| crystal | space group | method | ρ(300 K) [uOhm cm] |
|---|---|---|---|
| BaCu9In4 | I4/mcm | ML-r2SCAN meta-GGA | 22.7 |